Properties predicted by machine learning for materials that may not exist (not simulated directly).

Calculations on GaSe$_2$ (space group P1) with ML-r2SCAN+rVV10 and r2SCAN yield a maximum polar-mode LO frequency ω$_{LO}$ of 301 cm⁻¹.

Calculations on W$_2$CoNi$_6$ (space group C2/m) with ML-DFT (r2SCAN) yield a minimum principal-axis bare plasma energy ħω_p,min of 2.4 eV.

With ML-r2SCAN+rVV10, we obtain for CrVTe$_2$ (space group P-3m1) a Fermi-level spin polarization magnitude of 79 %.

With ML-DFT (r2SCAN), we obtain for LaAu$_4$Pd$_6$ (space group I-42m) a spectral reflectance R(λ) at 450 nm of 51 %.

With ML-DFT (r2SCAN), we obtain for Sr3CaTm2FeSi2O13 (space group R-3c) a c$_V$(298 K) of 0.44 J/g·K.

Calculations on Sc$_4$Mn$_3$Zn$_2$Ni$_3$ (space group P4$_2$/mcm) with ML-DFT (r2SCAN) yield a Debye sound velocity v$_D$ of 3.2 km/s.

Calculations on SrAuIn (space group P6$_3$/mmc) with ML-DFT (r2SCAN) yield an absorptive part of the interband relative permittivity at 1.25 eV of 14.

Calculations on CaLaCrWO$_6$ (space group P1) with ML-r2SCAN+U and HSE06 yield a clamped-ion polarisability of 17 Å³ per formula unit.

Calculations on MgZn$_2$Se$_3$ (space group Imm2) with ML-DD-r2SCANH with spin-orbit coupling yield a DD-r²SCANH direct–fundamental gap difference E$_g$,dir − E$_g$ of 0.00 eV.

Calculations on Ac$_2$InN$_3$ (space group Pnma) with ML-r2SCAN shifted to the HSE06 gap yield a n at 589 nm of 3.0.

Calculations on C$_{19}$H$_{21}$NO$_3$ (space group P1) with ML-DFT (r2SCAN) yield an E$_{CB2}$ − E$_{CB1}$ of 0.2 eV.

With ML-DFT (r2SCAN), we obtain for GaRuSe$_3$ (space group P2/c) a density ρ of 6.1 g/cm³.

Calculations on BSe2 (space group P1) (at 300 K) with ML-r2SCAN+rVV10 yield a phonon frequency below which 90% of the heat is carried of 136 cm⁻¹.

With ML-r2SCAN+U, we obtain for CuNiAlI$_6$ (space group P-31c) a single-crystal elastic constant C33 of 26 GPa.

Calculations on Fr$_2$AlFe$_4$F$_{17}$ (space group P-1) with ML-r2SCAN+U yield a CB1–CB2 separation within the CBM spin channel of 0.0 eV.

Calculations on Cu$_4$Au$_5$Al (space group P4/mmm) with ML-DFT (r2SCAN) yield an absorptive part of the interband relative permittivity at 0.75 eV of 38.